A fitted model's guesses for real and hypothetical materials.

When Ba$_{5}$Au$_{2}$Ga (I4/mcm) is calculated with ML-r²SCAN, the unscreened Drude ħω_p is 1.75 eV.
When ScGa$_{3}$NiIrAu$_{3}$ (Cm) is calculated with ML-r²SCAN, the unscreened Drude ħω_p is 4.53 eV.
We ran ML-r²SCAN on Sc$_{4}$Se$_{4}$S (I4/m) and found that its unscreened Drude ħω_p is 3.44 eV.
When Sc11Co3Ag2P2 (I-4m2) is calculated with ML-r²SCAN, the unscreened Drude ħω_p is 1.30 eV.
When Mg7Sc2In (P3m1) is calculated with ML-r²SCAN, the unscreened Drude ħω_p is 3.71 eV.
When Ca$_{2}$Ta$_{3}$Ti$_{9}$In$_{2}$ (Pmm2) is calculated with ML-r²SCAN, the unscreened Drude ħω_p is 2.25 eV.
When Pd$_{8}$PtAs$_{2}$ (C2/m) is calculated with ML-r²SCAN, the unscreened Drude ħω_p is 3.67 eV.
We ran ML-r²SCAN on Sc$_{2}$NbPt$_{3}$Si$_{4}$ (P-4m2) and found that its unscreened Drude ħω_p is 2.84 eV.
We ran ML-r2SCAN+rVV10 on In$_{2}$Eu$_{4}$As$_{3}$F$_{2}$ (I4/mmm) and found that its unscreened Drude ħω_p is 1.30 eV.
When La$_{2}$Pd$_{4}$Zn$_{3}$Ga (P-4m2) is calculated with ML-r²SCAN, the unscreened Drude ħω_p is 4.22 eV.
When Zr$_{3}$Pd$_{2}$Pt (P2$_{1}$/m) is calculated with ML-r²SCAN, the unscreened Drude ħω_p is 2.67 eV.
We ran ML-r²SCAN on ordered RuGe$_{0.5}$Si$_{0.5}$ (Pmma) and found that its unscreened Drude ħω_p is 5.39 eV.
When osmium diselenide (OsSe$_{2}$) (Pa-3) is calculated with ML-r²SCAN, the unscreened Drude ħω_p is 1.85 eV.
When Mg$_{5}$RuB$_{6}$ (Cmmm) is calculated with ML-r²SCAN, the unscreened Drude ħω_p is 3.92 eV.
When TiTaIrPt (I-4m2) is calculated with ML-r²SCAN, the unscreened Drude ħω_p is 5.28 eV.
We ran ML-r²SCAN on Mn$_{2}$BiTe (Pmma) and found that its unscreened Drude ħω_p is 2.89 eV.
When Pd$_{5}$Au$_{4}$Sn (P4/m) is calculated with ML-r²SCAN, the unscreened Drude ħω_p is 4.88 eV.
We ran ML-r²SCAN on La$_{2}$Pt$_{4}$As$_{3}$Ga (Pmm2) and found that its unscreened Drude ħω_p is 3.71 eV.
We ran ML-r²SCAN on La3Mg4Si2 (C2/m) and found that its unscreened Drude ħω_p is 2.22 eV.
We ran ML-r²SCAN on Sr$_{2}$MgNi$_{3}$As$_{4}$ (P-4m2) and found that its unscreened Drude ħω_p is 3.41 eV.
When Sn2Au2In (P4/mbm) is calculated with ML-r²SCAN, the unscreened Drude ħω_p is 6.32 eV.
We ran ML-r²SCAN on Sr$_{3}$PtTe$_{4}$ (P4/nmm) and found that its unscreened Drude ħω_p is 2.98 eV.
We ran ML-r²SCAN on Cd$_{3}$Sn (P4/mmm) and found that its unscreened Drude ħω_p is 8.69 eV.
When YPt$_{2}$GeSi (I4mm) is calculated with ML-r²SCAN, the unscreened Drude ħω_p is 5.14 eV.
We ran ML-r²SCAN on Ba$_{3}$Ir (Pnma) and found that its unscreened Drude ħω_p is 1.85 eV.
When Mg$_{3}$Zn$_{6}$Ni$_{7}$Sn$_{3}$Ir$_{3}$ (P-4m2) is calculated with ML-r²SCAN, the unscreened Drude ħω_p is 3.92 eV.
We ran ML-r²SCAN on Ta2AlVMo14 (I4/mmm) and found that its unscreened Drude ħω_p is 4.99 eV.
When Ca$_{2}$Ir$_{4}$CuIn$_{3}$ (P-4m2) is calculated with ML-r²SCAN, the unscreened Drude ħω_p is 3.28 eV.
When HfIr3Te2 (P-3m1) is calculated with ML-r²SCAN, the unscreened Drude ħω_p is 3.46 eV.
When AgPd$_{4}$Cu$_{3}$ (I4/mmm) is calculated with ML-r²SCAN, the unscreened Drude ħω_p is 5.75 eV.
We ran ML-r²SCAN on TiCuAg$_{2}$ (P4/nmm) and found that its unscreened Drude ħω_p is 4.96 eV.
We ran ML-r²SCAN on Ba$_{3}$Y$_{8}$ (Im-3m) and found that its unscreened Drude ħω_p is 1.71 eV.